ML-r²SCAN predicts that AlSb (Fm-3m) has a lattice vibrational free energy at 298 K of -36 meV/atom.

ML-r²SCAN gives Sm3Co14Ge7Pt10 (C2/m) a ρλ along the worst axis of 41.7 ×10⁻¹⁶ Ω m².

ML-r²SCAN predicts that FeCoIr9Rh (P3m1) has a smallest principal Drude plasma energy ħω_p of 4.02 eV.

ML-r²SCAN gives MoAgY (Pnma) a R(550 nm) of 56.5 %.

ML-r²SCAN predicts that CdZnS2 (P-4m2) has a lattice vibrational free energy at 100 K of 30.5 meV/atom.

ML-r²SCAN gives HfAgB (Cmcm) an ε_2^inter(1.5 eV) of 20.2.

ML-r²SCAN predicts that YNi5Ge3 (Pnma) has a hydrostatic bulk modulus of 157 GPa.

ML-r2SCAN+rVV10 and r2SCAN predicts that Ag3VSe3O (R3m) has a maximum shear piezoelectric charge constant of 24.9 pC/N.

ML-r²SCAN gives Ca2YTaO6 (C2/c) an energy separation between the two highest valence bands of 0.013 eV.

ML-r²SCAN gives CuRhAs4 (P2/m) a spontaneous magnetization of 0.016 T.

ML-r²SCAN gives Mo3Fe3B8 (Pmm2) a maximum local spin magnetic moment μ_spin within a sphere of 2.14 μ_B.

ML-r2SCAN+rVV10 predicts that RbAs (P212121) has a m_h* along c of 3.1 m_0.